Estimates for ideal, clean interfaces

We ran surrogate r2SCAN+rVV10 on InP (110) (F$\bar{4}$3m) on a ZnAl$_{2}$S$_{4}$ (110) (Fd$\bar{3}$m) substrate and found that its work of separation is 0.62 J/m².
When Ta$_{2}$B (101) (I4/mcm) on a RuAl$_{2}$ (111) (Fddd) substrate is calculated with surrogate r2SCAN+rVV10 (remark: this method failed a lab check: work of separation), the work of separation is 4.76 J/m².